Estimated by a model fitted to DFT

1. orthorhombic AlGaN2(100) [wurtzite (11-20)] covered by tetragonal Hf3Ge2(110): ML-r²SCAN+rVV10 (remark: this method failed a lab check: work of separation) work of separation W_sep 2.7 J/m²